Learned estimates of DFT results for known or invented materials (not calculations)

We ran ML-r2SCAN+rVV10 on AgCu$_{2}$VSe$_{4}$ (space group P$\bar{4}$2m) and found that its mean electron effective mass is 2.73 electron masses.
We ran ML-DFT-r2SCAN on GaSbSiO$_{5}$ (space group C2/c) and found that its hole mass is 1.75 m_e.
We ran ML-DFT-r2SCAN on the AgAu$_{2}$(051) surface (space group Immm) and found that its work function is 4.85 eV.
We ran ML-DFT-r2SCAN on RhScAg$_{6}$ (space group P4/mmm) and found that its shear modulus is 35.0 GPa.
We ran ML-r2SCAN+rVV10 on amorphous Sb10Ge15As11Te64 (remark: a learned potential made the glass) and found that its density is 5.53 g/cm³.
We ran ML-HSE06+SOC on the InAlSb (62.5% In)/In$_{0.4375}$Al$_{0.375}$Ga$_{0.1875}$Sb heterojunction, coherently strained to (001)-oriented In$_{0.625}$Al$_{0.375}$Sb (remark: this method failed a lab check) and found that its electron barrier from the first layer into the second is -0.06 eV.
We ran ML-r2SCAN+rVV10 on amorphous Ta$_{0.81}$Mg$_{0.19}$O$_{2.21}$ (remark: a learned potential made the glass) and found that its density is 7.22 g/cm³.
We ran ML-r2SCAN+rVV10 on amorphous Te$_{0.48}$Si$_{0.36}$S$_{0.16}$ (remark: a learned potential made the glass) and found that its density is 3.77 g/cm³.
When the La_Lu + Lu_La antisite pair in orthorhombic LaLuO$_{3}$ (charge: 0) is calculated with ML-DFT-r2SCAN, the energy to exchange two nearby atoms is 1.78 eV.
We ran ML-DFT-r2SCAN on amorphous Zr$_{0.37}$Nb$_{0.28}$P$_{0.21}$La$_{0.14}$O$_{2.17}$ (remark: a learned potential made the glass) and found that its static dielectric constant is 17.5.
We ran ML-r2SCAN+rVV10 on VRh$_{3}$(100) with a Ba$_{3}$Nb$_{2}$O$_{8}$(0001) overlayer (remark: this method failed a lab check) and found that its work of separation is 1.52 J/m².
We ran ML-DFT-HSE06 on amorphous Te$_{0.82}$Sb$_{0.12}$Si$_{0.06}$ (remark: a learned potential made the glass) and found that its predicted gap without tail states is 1.18 eV.